At the ML-r²SCAN+rVV10 level, the (010) surface of Rb2PuVAg2S6 (P212121) shows a surface energy per unit area of 0.41 J m-2.
At the ML-r2SCAN level, the (112̄2) GaTe₈Mo₃W surface (P6̄m2) shows a surface energy per unit area of 0.53 J m-2.